Crystal, Symmetry, System, Functional, Remark, Result
TlSbTe₂(101̄4) [R3̄m] contacted by NiAl(110) [Pm3̄m], -, -, ML-r²SCAN+rVV10 with HSE06 band edges, this method failed a lab check, n-type SBH -0.08 eV
melt-quenched amorphous As₁₆Sb₂₅Se₅₉ (at.%), -, -, ML-r²SCAN+rVV10, a learned potential made the glass, Young modulus 17.7 GPa
NbN on CdSe(0001), -, -, ML-r2SCAN meta-GGA, -, interfacial energy γ 0.08 J/m²
BiScPo₂, P3̄m1, -, ML-r²SCAN+rVV10, -, estimated band gap Eg 0.00 eV
rubidium lithium actinium oxide (RbLiAc₂O₄), Cmcm, "Rb vacancy hopping, ion charge: 2, path: the easiest", ML-HSE06 on a learned potential's paths, -, migration barrier 0.58 eV
monolayer ZrS₂ contacted by V(110), -, -, ML-r²SCAN+rVV10 with HSE06 band edges, this method failed a lab check, n-type SBH 0.66 eV
BaSF6, P21, -, ML-DD-RSH-CAM with spin-orbit coupling, -, estimated band gap Eg 9.29 eV
cesium aluminum gallium telluride (Cs₄Al₃GaTe₈), P2, -, ML-r²SCAN+rVV10, -, hole effective mass mh* 1.45 m_0
Y₂Ni₄ThO₄Se₅, P1̄, "neutral v_{O} defect, in the oxygen-rich limit", ML-r2SCAN meta-GGA, -, formation enthalpy 5.78 eV
ScAu on top of ZnS(001), -, -, ML-r²SCAN with HSE06 band edges, this method failed a lab check, n-type SBH 0.84 eV
Si/a-Si₀.₇Ba₀.₃O₁.₀₃N₀.₄₄ interface, -, -, ML-r²SCAN with hybrid band edges, a learned potential made the glass; this method failed a lab check, ΔEc (Si₀.₇Ba₀.₃O₁.₀₃N₀.₄₄ relative to Si) 1.91 eV
scandium cobalt phosphide (Sc₃CoP₂), P6̄2m, -, ML-r2SCAN meta-GGA, -, free-carrier plasma frequency 1.86 eV
calcium gold tin sulfide (CaAu₂SnS₄), I222, -, ML-r²SCAN+rVV10, -, hole effective mass mh* 0.66 m_0
Cu₃VSe₄(110) [P4̄3m]/SrMg₂Sb₂(101̄1) [P3̄m1] interface, -, -, ML-r²SCAN+rVV10, this method failed a lab check, work of separation per unit area 0.80 J/m²
"crystalline Pt₃W–a-Al₂O₃ interface, with 4.5 O/nm² at the interface", -, -, ML-r2SCAN meta-GGA, a learned potential made the glass; this method failed a lab check, metal gate effective work function 5.75 eV
scandium tungsten carbide (Sc₆WC₆), R3̄, (101̄1) face, ML-DFT (PBEsol), -, vacuum work function 3.22 eV